Source of all values: a machine-learned model estimating the named method's output, not calculations or measurements. Some random noise has been added.

This section concerns a vacancy decorated with two Al on adjacent substitutional sites in Si with a single Ag interstitial attached, whose interstitial binding energy (relative to the existing neutral cluster and a distant neutral interstitial, positive if bound) in ML-HSE06 is about 3.5 eV.
According to ML-HSE06, the binding energy (energy released when two neutral defects form a neutral pair) for O at a site normally held by Si as a nearest neighbour of Al at a site normally held by Si in Si (Fd-3m) equals about 1.5 eV.
The value we adopt for the ML-HSE06 pair binding energy of a complex of H occupying one Si site and substitutional Ni on the Si site at nearest-neighbour separation in SiGe (F-43m) (remark: all defects neutral) is 0.5 eV.
ML-HSE06 puts the neutral-state binding energy for the first-neighbour pair formed by one Zn atom in place of a host Si atom and an extra Hf atom between lattice sites in Si at 1.96 eV.
In the case of interstitial Fe held at a complex of one vacancy and three Bi on adjoining lattice sites in Ge (remark: all defects neutral), the interstitial-to-cluster binding energy from ML-HSE06 is 1.3 eV.
For the complex formed when a single C interstitial joins the vacancy-centred C4V cluster in germanium, the interstitial detachment energy (cost of moving the added interstitial far from the cluster, all species neutral) expected from ML-HSE06 is 3.68 eV.
Entry for the Mn_i defect held at the vacancy-centred S3V cluster in Ge (remark: all defects neutral): ML-HSE06 incremental interstitial binding energy = about 2.36 eV.
Based on ML-HSE06, the neutral-pair binding energy (positive when the pair is more stable than its separate neutral parts) for Pt substituting for Si adjacent to an interstitial Cr atom in silicon is estimated at about 1.64 eV.
